At the ML-r²SCAN level, the neutral O vacancy (V_O) in cesium indium tungsten oxide (CsInW2O8) (No. 164) (O-rich) shows an E_f of 4.84 eV.

At the ML-r²SCAN level, a neutral In vacancy in Sr2Ag5In5 (Pmmm) (In-rich) shows an E_f of 0.91 eV.

According to ML-r²SCAN, the neutral Ni vacancy (V_Ni) in yttrium nickel telluride (Y2NiTe) (No. 63) (Ni-rich) has an E_f of 0.97 eV.

At the ML-r²SCAN level, the neutral S vacancy (V_S) in thallium bismuth gallium sulfide (TlBi4Ga7S18) (No. 6) (S-rich) shows an E_f of 0.73 eV.